# Predictions of a model fitted to DFT for known or invented materials (not simulated directly)

According to ML-r2SCAN+U, BaRaCr4Ni2O16 [R-3] (at 300 K) has a volumetric heat capacity at constant volume of 2.22 MJ/(m³ K).
According to ML-r2SCAN+rVV10, ordered Mg₂Al₁.₅Ga₀.₅Te₂Se₃ [Cc] (at 300 K) has a volumetric heat capacity at constant volume of 1.37 MJ/(m³ K).
At the ML-r2SCAN meta-GGA level, the barium silver oxide BaAg₆O₄ [Pnna] (at 300 K) shows a volumetric heat capacity at constant volume of 2.12 MJ/(m³ K).
At the ML-r2SCAN+rVV10 level, the rubidium thulium sulfide RbTmS₂ [R-3m] (at 300 K) shows a volumetric heat capacity at constant volume of 1.48 MJ/(m³ K).